Surrogate-model predictions

We ran ML-estimated HSE06 on the C(Si)–Naᵢ complex in 4H-SiC [P6₃mc, #186] and found that its complex binding energy for C(Si)⁰ + Naᵢ⁺ + 2 e⁻ → (C(Si)–Naᵢ)⁻ (positive means attraction) is 0.67 eV.
We ran ML-predicted HSE06 on the Fe(Ga)–Cuᵢ complex in β-Ga₂O₃ [C2/m, #12] and found that its complex binding energy for neutral defects (positive means attraction) is 1.22 eV.
When Al migration by the vacancy mechanism in ZrO2 [P21/c] (monoclinic, on Zr's site, paired with a vacancy of Zr, charge -5) is calculated with ML-predicted r2SCAN, the migration barrier is 2.2 eV.
We ran ML-estimated HSE06 on the F(O)–Lu(Hf) complex in polar orthorhombic HfO₂ [Pca2₁, #29] (remark: shallow levels aren't counted) and found that its (0/+) donor level above the valence band is 0.4 eV.